Machine-learning estimates, not calculations

1. beta-Ga2O3 (C2/m), first-neighbour pair formed by Se on the O sublattice and the V_Ga defect: surrogate HSE06 binding energy (positive if they attract) (Se_O(0) + v_Ga(+1) → Se_O–v_Ga(+1)) 4.71 eV
2. zinc-blende GaAs, W at a site normally held by Ga next to one Na atom in place of a host Ga atom: surrogate HSE06 pair binding energy at total charge 0 1.19 eV
3. bixbyite In2O3, N on O's site next to interstitial Co: estimated HSE06 binding energy (Fermi level at the conduction band's bottom) 0.75 eV
4. zinc-blende InP (F-43m), B_In-Si_P pair: surrogate HSE06 binding energy (positive if they attract) (B_In(0) + Si_P(-1) + 3 h⁺ → B_In–Si_P(+2)) 0.44 eV
5. hexagonal La2O3 (P-3m1), first-neighbour pair formed by substitutional S on the O site and Be at a site normally held by La: ML-HSE06 fixed-charge binding energy (q = +7) 3.04 eV
6. diamond-cubic Ge, interstitial O and the Na_i defect side by side: ML-predicted HSE06 binding energy with pair and constituents neutral 0.37 eV
7. sapphire (Al2O3), substitutional Y on the Al site and Li at a site normally held by Al on neighbouring sites: ML-HSE06 binding energy evaluated at the conduction band's bottom 0.24 eV
8. tetragonal SrTiO3, Zn-on-Sr substitution as a nearest neighbour of one C atom in place of a host Sr atom: surrogate HSE06 binding energy (positive if they attract) (C_Sr(+2) + Zn_Sr(0) → C_Sr–Zn_Sr(+2)) 0.52 eV
9. HfZrO4 (Pc), I on O's site next to Y on Hf's site, an ordered alloy: ML-predicted HSE06 complex binding energy with E_F at the host's own trapped hole's level 1.22 eV
10. wurtzite GaN, complex of As at a site normally held by N and the Y_Ga substitutional defect at nearest-neighbour separation: ML-estimated HSE06 binding energy (positive if they attract) (As_N(+1) + Y_Ga(0) + h⁺ → As_N–Y_Ga(+2)) -0.04 eV
11. zinc-blende SiC, one Sn atom in place of a host Si atom as a nearest neighbour of the C vacancy: estimated HSE06 binding energy for Sn_Si(0) + v_C(+2) → Sn_Si–v_C(+2) 1.22 eV
12. zincite (ZnO), N_O substitution next to Te at an O site: ML-predicted HSE06 neutral complex dissociation energy 0.39 eV